Output of a DFT surrogate for possibly hypothetical materials (not simulated directly)

[ML-r²SCAN+rVV10] Ni(001)/CeO₂(110) (remark: this method failed a lab check): reversible work per unit area to separate the interface into two free surfaces = 2.05 J m⁻²
[ML-r²SCAN+rVV10] P6/mmm SrPd5(0001) on Pm-3m KZnF3(110) (remark: this method failed a lab check): work per unit area to separate the interface into two free surfaces = 0.91 J m⁻²